Cr4 K2 O13 in P2_1/c, no. 14 by ML-r2SCAN shifted to the HSE06 gap -> α_dir(589 nm) 0 per μm
Dy1 La1 Ni1 Rh1 in F-43m, no. 216 by ML-r²SCAN -> cohesive energy per atom with spin-orbit coupling (SOC) 5.0 eV per atom
Cs2 Np1 O12 Pa3 in R-3m, no. 166 by ML-r2SCAN shifted to the HSE06 gap -> α_dir(589 nm) 0 per μm
F1 O7 Ta3 in Cmmm, no. 65 by ML-r²SCAN -> bulk modulus under hydrostatic loading 235 GPa
Co1 Cu3 Y4 in Pmm2, no. 25 by ML-r²SCAN -> R at λ = 550 nm 56 %
La2In2Mg in C2/m by ML-r²SCAN -> cohesive energy 3.4 eV per atom
Fe3 O8 Se2 in P2_1/c, no. 14 by ML-r2SCAN+U -> frequency of the highest longitudinal optical (LO) mode at the Γ point 835 cm^-1
Co1 F5 Rb2 in P4/mmm, no. 123 by ML-r2SCAN+U -> maximum magnetic moment on an individual atom 2.9 Bohr magnetons
Ca2 Hf1 La1 P4 in P2/m, no. 10 by ML-r²SCAN -> volume-normalised absorption cross-section of a small spherical particle in water over 400–700 nm 18 μm²/μm³
MgSc4ZnSb4S16 in P-1, at 300 K by ML-r2SCAN+U -> frequency ω at which the normalized cumulative κL reaches 50% 33 cm^-1
Cu3Au-type VIr3(110)/tetragonal Mo2N(001) by ML-r2SCAN+rVV10 -> contact potential difference Φ(film) − Φ(substrate) 1.0 eV
Be1 Hg1 S2 in Pmc2_1, no. 26 by ML-HSE -> electronic contribution to the polarizability 12 Å³ per formula unit